Machine-learning estimates, not calculations

{"formula": "Tc(10-10) deposited on VIr3(100)", "xc": "surrogate r2SCAN+rVV10", "work of interfacial separation [J m-2]": 6.14}
{"formula": "TiSb2(110) deposited on SrTl(111)", "xc": "surrogate r2SCAN+rVV10", "work of interfacial separation [J m-2]": 1.65}